NbCl5 (P21/c) | ML-HSE06 | estimated band gap: 3.4 eV